compound	symmetry	functional	effective mass of electrons [m0]
NaGeO2	Fddd, orthorhombic	ML-r2SCAN+rVV10, without spin-orbit coupling, over all directions	0.89
Sr4Li5Nb9O29	Pmn2_1, orthorhombic	ML-r²SCAN	0.77